Approximate values: calculated results with some random noise added.

The approximate DFT-HSE06 prediction for the ε(+/-) − E$_v$ of a C$_{O}$-Ca$_{Zr}$ pair in monoclinic ZrO$_2$ (#14) (remark: the host may rearrange around C_O–Ca_Zr(+1)) is about 3.33 eV.
Using approximate DFT-HSE06, we find that the E$_b$ (neutral pair from neutral constituents, positive = bound) for As on Si's site next to C on Si's site in diamond cubic Si (Fd-3m) is 0.13 eV.
Going by approximate DFT-HSE06, the partition energy in Si$_{0.75}$Ge$_{0.25}$ relative to Si for Li as an interstitial at the interface of Si0.75Ge0.25 on Si(110) (1.19×10¹⁴ per cm²) (remark: the alloy is an ordered stand-in) should be about 0.0 eV.
Here the E$_b$ (neutral pair from neutral constituents, positive = bound) for a C$_{i}$-F$_{i}$ pair in diamond cubic Si (#227) is given by approximate DFT-HSE06 as 2.16 eV.
Within approximate HSE06 + SOC, the valence band offset of the first layer with respect to the second layer for Si0.6875Ge0.3125/Ge on Si0.25Ge0.75(001) comes to about -0.5 eV.
Checked the approximate DFT-r2SCAN migration energy barrier along the [0 1 0] direction for Ti migration by the interstitial mechanism in YF3 (Pnma, orthorhombic, charge +4) and got about 1.7 eV.
Within the approximate DFT-HSE06 approximation, the E$_b$ (neutral pair from neutral constituents, positive = bound) for a N$_{O}$-N$_{O}$ pair in hexagonal GeO$_2$ takes the value about 0.7 eV.
This section concerns a V$_{O}$-V$_{O}$ pair in Si$_2$N$_2$O (#36), whose metastable E$_c$ − ε(3+/2+) in approximate DFT-HSE06 is 6.6 eV.
For the n-SBH of YbIn (110) on ZrSe$_3$ (001) (remark: this method failed a lab check: a barrier's change between two metals on one substrate), approximate r²SCAN+rVV10 with HSE06 band edges yields -0.1 eV.
Approximate HSE06 + SOC conduction band offset of the second layer with respect to the first layer for the interface of InP$_{0.625}$As$_{0.375}$ with InAs (substrate: InP(001)): -0.45 eV.
Evaluating the E(solute in Si) − E(solute in Si$_{0.75}$Ge$_{0.25}$) for N substituting for Ge or Si at the Si/Si$_{0.75}$Ge$_{0.25}$(001) interface (1.66×10¹⁴ cm⁻²) (remark: another sort of site lies lower; the alloy is an ordered stand-in; a nearly equal site gives another shift) with approximate DFT-r2SCAN gives about 0.19 eV.
